# ML estimates for materials that may not exist (not simulated directly)

Calculations on the CdSe(10$\bar{1}$0)/VSn$_{2}$ interface with ML-r²SCAN with HSE06 band edges (remark: this method failed a lab check) yield an electron barrier height of -0.03 eV. With ML-r²SCAN with HSE06 band edges, we obtain for the GaP(001)/Ni$_{3}$Si interface (remark: this method failed a lab check) an electron barrier height of 1.22 eV. With ML-r²SCAN with HSE06 band edges, we obtain for the Ga$_{2}$AsSb(001)/ZrRh$_{3}$ interface (remark: this method failed a lab check) an electron barrier height of 0.15 eV. Calculations on VH2 on InAlP2(001) with ML-r²SCAN with HSE06 band edges (remark: this method failed a lab check) yield an electron barrier height of 0.95 eV. With ML-r²SCAN with HSE06 band edges, we obtain for the AlN(000$\bar{1}$)/VIr$_{3}$ interface (remark: this method failed a lab check) an electron barrier height of 2.50 eV. Calculations on the InP(110)/MgRh interface with ML-r²SCAN with HSE06 band edges (remark: this method failed a lab check) yield an electron barrier height of 0.34 eV. Calculations on the BAs(001)/Au$_{2}$Bi interface with ML-r²SCAN with HSE06 band edges (remark: this method failed a lab check) yield an electron barrier height of 1.34 eV. With ML-r²SCAN with HSE06 band edges, we obtain for Rh2P on c-BN(110) (remark: this method failed a lab check) an electron barrier height of 2.95 eV. With ML-r²SCAN with HSE06 band edges, we obtain for the c-BN(110)/ScPt interface (remark: this method failed a lab check) an electron barrier height of 2.93 eV. With ML-r²SCAN with HSE06 band edges, we obtain for the ZnTe(110)/PdGa interface (remark: this method failed a lab check) an electron barrier height of 1.18 eV. Calculations on the InAlAs$_{2}$(001)/ScIr interface with ML-r²SCAN with HSE06 band edges (remark: this method failed a lab check) yield an electron barrier height of 0.44 eV. Calculations on the BAs(001)/Sc$_{3}$RuC$_{4}$ interface with ML-r²SCAN with HSE06 band edges (remark: this method failed a lab check) yield an electron barrier height of 1.00 eV. Calculations on the CdZnTe$_{2}$(110)/SrSi interface with ML-r²SCAN with HSE06 band edges (remark: this method failed a lab check) yield an electron barrier height of 0.13 eV. Calculations on TaNi3 on InP(001) with ML-r²SCAN with HSE06 band edges (remark: this method failed a lab check) yield an electron barrier height of 0.41 eV. With ML-r²SCAN with HSE06 band edges, we obtain for the InAlAs$_{2}$(110)/Ni$_{3}$Ge interface (remark: this method failed a lab check) an electron barrier height of 0.47 eV. Calculations on CuSe2 on diamond(111) with ML-r²SCAN with HSE06 band edges (remark: this method failed a lab check) yield an electron barrier height of 3.82 eV.